# Predictions of a model fitted to DFT for real and hypothetical materials

Y$_{2}$Rh$_{3}$Pd [Fmmm, No. 69] / ML-r²SCAN / imaginary part of the interband dielectric function at 0.5 eV: 69
Zn$_{2}$SnSiP$_{4}$ [I-4, No. 82] / ML-r²SCAN / vibrational free energy F$_{vib}$ at T = 1000 K: -304 meV/atom
film of Im-3m Na(110) on Fm-3m CaO(100), fit 2 / ML-r2SCAN+rVV10 / shortest distance across the interface: 2.5 Å
Cs2Re3Se6 [C2/c] / ML-r2SCAN+rVV10 / cohesive energy with SOC: 4.5 eV atom⁻¹
SrPtAl$_{4}$ [Cmcm, No. 63] / ML-r²SCAN / imaginary part of the interband dielectric function at 2 eV: 19
LaY$_{2}$ScO$_{6}$ [R3, No. 146] / ML-r2SCAN + spin-orbit coupling / r2SCAN-calculated gap including spin-orbit effects: 4.8 eV
Sc15AlAg12Pt2 [P4/mmm] / ML-r²SCAN / imaginary part of the interband dielectric function at 1 eV: 14
TbYIn$_{6}$ [P4/mmm, No. 123] / ML-r²SCAN / stiffness coefficient c$_{13}$: 43 GPa
ScAu$_{4}$Zn$_{2}$Al [R-3m, No. 166] / ML-r²SCAN / unscreened plasma energy (minimum over polarisation directions): 5.9 eV
CdZn4S8 [R-3m] / ML-r²SCAN / bulk modulus (K): 63 GPa
Rb$_{6}$Cu$_{13}$Hg$_{12}$Te$_{3}$O$_{26}$ [P2$_{1}$/c, No. 14], at 300 K / ML-r²SCAN / anharmonic phonon linewidth as a percentage of phonon frequency (weighted by heat capacity): 4.1
Mg$_{6}$ZnMnO$_{8}$ [P4/mmm, No. 123] / ML-r2SCAN+U shifted to the HSE06 gap / 589 nm absorption coefficient due to k-conserving transitions: 0 per μm
Sm$_{2}$SiO$_{4}$S [Pbcm, No. 57], at 300 K / ML-r²SCAN / anharmonic phonon linewidth as a percentage of phonon frequency (weighted by heat capacity): 1.8
Tb2Pt3Sb [Pmm2] / ML-r2SCAN+rVV10 (remark: 4f moments left out) / net magnetic moment μ: 0.00 μ_B/atom
BaZnSnSe$_{4}$ [I4$_{1}$/a, No. 88] / ML-r²SCAN / specific heat capacity at constant volume c$_{V}$ (T = 298 K): 0.26 J/(g K)
Li$_{2}$SrLaF$_{8}$ [Cmmm, No. 65] / ML-r2SCAN+rVV10 shifted to the HSE06 gap / direct optical absorption onset E$_{onset}$ at 1 μm⁻¹: 1.8 eV